Every entry in this file is a machine-learned estimate of what the listed functional would return, not a calculated or measured result. Some random noise has been added.

Density functional theory with surrogate HSE puts the binding energy (positive if they attract) (between neutral defects) for a defect pair of Mo incorporated on the B sublattice and vanadium incorporated on the B sublattice in zinc-blende boron monoarsenide at about 2.0 eV.
For reference, the surrogate HSE complex binding energy (neutral defects, energy cost of separating the pair) for interstitial Nb next to interstitial Ru in hexagonal La2O3 (P-3m1) is 1.9 eV.
When V(110) bonded to polar orthorhombic hafnia-structured ZrO2(110) with chromium at an areal density of 4.0 nm^-2 in between (remark: not checked against measurements) is treated with surrogate r²SCAN, the film-substrate work of separation (including relaxation, with the impurity remaining on the surface where it is more stable) is 2.3 J/m^2.
The surrogate HSE functional places the binding energy Eb (positive = bound) for neutral pair from neutral constituents for a Fe–Pt defect pair (Fe_i–Pt_Sc) in C-type scandium(III) oxide at 1.3 eV.
The surrogate r²SCAN number for the segregation energy (minimum dopant energy over interface sites minus its energy within the semiconductor) of an extra nickel atom between lattice sites at the interface that Si(100) forms with TaS2 (remark: an idealized interface) is -1.19 eV.
With exchange and correlation described by surrogate HSE, the pair binding energy (> 0 is attractive) for neutral pair from neutral constituents for Se on Te's site next to Si on Cd's site in zinc-blende CdTe (F-43m) is about 0.20 eV.
Note on Sb on Si's site next to interstitial Fe in zinc-blende SiGe (F-43m, an ordered alloy): binding energy (positive if they attract) (between neutral defects) with surrogate HSE is about -0.1 eV.
With the surrogate HSE functional, the interstitial-to-cluster binding energy for the defect in diamond cubic silicon made by adding one fluorine atom in an interstitial position to the dopant-decorated vacancy N3V (remark: all defects neutral) works out to about 3.9 eV.
The entry for a complex of one vacancy and one C and two B on adjoining lattice sites in germanium (remark: all defects neutral) records the surrogate HSE total vacancy-dopant binding energy as 0.4 eV.
With surrogate HSE, the association energy (isolated defects minus complex) for neutral pair from neutral constituents for the N–Al complex (N(S)–Alᵢ) in 2H-MoS₂ is 2.2 eV.
If you need the impurity-modified work of separation for a layer of Ta(110) on a substrate of AlF3(10-10) with 10.0 atoms/nm² of titanium sandwiched between them (remark: not checked against measurements), surrogate r²SCAN gives about 1.4 J/m^2.
